Surrogate-model predictions

Calculations on Cu on Si's site next to interstitial K in α-quartz SiO2 (P3221) with ML-HSE06 yield an E_bind (EF at the VBM, positive if bound) of 0.69 eV. Calculations on interstitial Li next to interstitial Si in diamond cubic Si (Fd-3m) with ML-HSE06 yield an E_bind (neutral defects, positive if bound) of 1.2 eV. With estimated HSE06, we obtain for Cu on Ga's site next to P on Ga's site in zinc-blende GaAs (F-43m) an E_bind (Cu_Ga[-2] + P_Ga[+2] ⇌ (Cu_Ga–P_Ga)[0], positive if bound) of 1.21 eV. With estimated HSE06, we obtain for the (Crᵢ–Fᵢ) defect complex in bixbyite In₂O₃ (Ia3̄) an E_bind (Crᵢ[+2] + Fᵢ[-1] ⇌ (Crᵢ–Fᵢ)[+1], positive if bound) of 1.02 eV. With ML-predicted HSE06, we obtain for a vacancy of C next to interstitial Co in 4H-SiC (P63mc) an E_bind (EF at midgap, positive if bound) of 2.02 eV. Calculations on iron on the zinc site paired with boron on the zinc site in zinc-blende ZnSe (No. 216) with estimated HSE06 yield an E_bind (neutral defects, positive if bound) of 0.16 eV. With ML-HSE06, we obtain for the (Mo_Hf–V_Hf) defect complex in zircon-type HfSiO₄ an E_bind (Mo_Hf[0] + V_Hf[-4] ⇌ (Mo_Hf–V_Hf)[-4], positive if bound) of 0.12 eV. With ML-HSE06, we obtain for the (As_O–Y_Ti) defect complex in anatase TiO₂ (I4₁/amd) an E_bind (As_O[+2] + Y_Ti[-1] ⇌ (As_O–Y_Ti)[+1], positive if bound) of 0.35 eV. With estimated HSE06, we obtain for the (Be_Hf–Naᵢ) defect complex in ferroelectric orthorhombic HfO₂ an E_bind (EF at midgap, positive if bound) of 1.52 eV. Calculations on the (Te_N–V_Si) defect complex in β-Si₃N₄ with surrogate HSE06 yield an E_bind (Te_N[+1] + V_Si[-2] ⇌ (Te_N–V_Si)[-1], positive if bound) of 5.44 eV. Calculations on the (As_N–F_N) defect complex in GaN with estimated HSE06 yield an E_bind (neutral defects, positive if bound) of 0.84 eV. Calculations on N on O's site next to Si on O's site in hexagonal La2O3 (P-3m1) with surrogate HSE06 yield an E_bind (neutral defects, positive if bound) of 1.96 eV.